Machine-learning estimates, not calculations

compound & symmetry & case & functional & remark & E$_{CBM}$ - E(+/0) [eV] \\
\hline
α-alumina & R$\bar{3}$c, #167 & As–N defect pair (As$_{\mathrm{Al}}$–N$_{\mathrm{i}}$) & ML-predicted HSE & shallow levels aren't counted & 3.87 \\
h-boron nitride & P6$_{3}$/mmc, #194 & Na–F defect pair (Na$_{\mathrm{B}}$–F$_{\mathrm{i}}$) & ML-HSE & shallow levels aren't counted & 4.37 \\